Properties predicted by machine learning for materials that may not exist (not simulated directly).

ML-r2SCAN+rVV10 predicts that Ag3CuI4 [I-42m] has a mh* (DOS) of 2.43 m_0.
ML-r²SCAN gives Hf18P3H4Au3N8 [P312] a ΘD of 378 K.
ML-r²SCAN gives Ta8Nb8Ru4Rh3 [I422] a maximum ρλ over the transport axes of 24.6 ×10⁻¹⁶ Ω m².
ML-HSE06+SOC predicts that the Ga0.4375Al0.5625N/Ga0.25In0.75N heterojunction, coherently strained to (0001)-oriented Al0.1875Ga0.8125N has an estimated band gap Eg of Al0.5625Ga0.4375N of 4.32 eV.